amorphous Sn56Ta44 oxide was studied in ML-r2SCAN+rVV10 (remark: a learned potential made the glass), where its energy of formation equals -2.3 eV/atom. Within ML-r²SCAN, a film of crystalline Ti<sub>3</sub>HfC<sub>4</sub> on alumina (remark: a learned potential made the glass; this method failed a lab check) is found to have a gate electrode EWF of 4.7 eV. ScWRe<sub>2</sub>C<sub>3</sub> (space group P3m1, trigonal) was studied in ML-r²SCAN, where its ω<sub>p</sub> equals 3.1 eV. Within ML-r²SCAN, aluminum nitride (000-1) contacted by scandium is found to have a γ<sub>int</sub> of -0.8 J m⁻². Within ML-DD-RSH-CAM, N substituting for P in BaP<sub>3</sub> (space group C2/m, monoclinic) (remark: further charges may be stable) is found to have a (0/+) level relative to the valence band maximum of 0.1 eV. ScCuSb (space group P3m1, trigonal) was studied in ML-r²SCAN, where its G equals 46 GPa. Within ML-r²SCAN, the (221) surface of Y2VZnN (space group P4/mmm) is found to have a work function Φ of 3.1 eV. IrGe on SiGe(001) was studied in ML-r2SCAN with HSE06 band edges (remark: this method failed a lab check), where its φ<sub>Bn</sub> equals 0.8 eV. ZnZrF6 (space group R-3) was studied in ML-r²SCAN, where its clamped-ion permittivity ε<sub>∞</sub> computed with the r2SCAN functional equals 2.2. amorphous Hf61W35La4 oxide was studied in ML-r²SCAN (remark: a learned potential made the glass), where its ε(0) equals 15. A (100)-oriented surface of Sr<sub>2</sub>SnSe<sub>4</sub> (space group Ama2, orthorhombic) was studied in ML-r2SCAN+rVV10, where its E<sub>surf</sub> equals 0.5 J m⁻². Within ML-r²SCAN, Ba<sub>7</sub>Zr<sub>3</sub>B<sub>2</sub>O<sub>16</sub> (space group P1, triclinic) is found to have a κ<sub>L</sub> (avg., isotopically pure, 300 K, r2SCAN-BTE) of 1.2 W/(m K). monoclinic Li₃Mn₂US₆ (space group C2/m, monoclinic) was studied in ML-GW (G0W0@r2SCAN), where its predicted bandgap energy equals 1.8 eV. amorphous In94Ge6 oxide was studied in ML-r2SCAN+rVV10 (remark: a learned potential made the glass), where its energy of formation equals -1.8 eV/atom. Within ML-r2SCAN+rVV10, 60ZnO-20WO<sub>3</sub>-20SiO<sub>2</sub> glass (mol%) (remark: a learned potential made the glass) is found to have an energy of formation of -2.1 eV/atom. a-Hf0.46Si0.39Lu0.15OxNy (N/(N+O) = 0.11) was studied in ML-r2SCAN with HSE06's shift (remark: a learned potential made the glass; this method failed a lab check), where its predicted Tauc optical gap equals 4.8 eV. Within ML-r²SCAN, glassy Co<sub>72</sub>P<sub>19</sub>C<sub>9</sub> (remark: a learned potential made the glass) is found to have a mass per unit volume of 7.8 g/cm^3. SrGeS<sub>2</sub> (space group P2<sub>1</sub>/c, monoclinic) was studied in ML-r2SCAN+rVV10, where its bulk modulus B<sub>0</sub> equals 39 GPa. Within ML-r2SCAN+rVV10 with HSE06 band edges, I41/amd ZrSiO4(110) on Pca21 HfO2(110) is found to have a valence-band edge of the film above that of the substrate of -0.7 eV. Within ML-r²SCAN, a (100)-oriented surface of LaHf<sub>2</sub>Re<sub>6</sub> (space group Cmcm, orthorhombic) is found to have an E<sub>surf</sub> of 2.5 J m⁻². Within ML-r²SCAN, LiAl4O8H3 (space group C2/c) (remark: without LO-TO splitting) is found to have a highest phonon wavenumber at q = 0 (without LO–TO splitting) of 2885 cm^-1. 62Ta<sub>2</sub>O<sub>5</sub>-21Al<sub>2</sub>O<sub>3</sub>-17La<sub>2</sub>O<sub>3</sub> glass (mol%) was studied in ML-r2SCAN+rVV10 (remark: a learned potential made the glass), where its Young's modulus equals 93 GPa. amorphous ZnO on InAs was studied in ML-r2SCAN with hybrid band edges (remark: a learned potential made the glass; this method failed a lab check), where its electron barrier height equals 0.9 eV. Within ML-r2SCAN+rVV10, a dilute Pd solute in indium (space group R-3m, rhombohedral) is found to have a solution energy E<sub>sol</sub> (elemental solute reference) of -0.3 eV.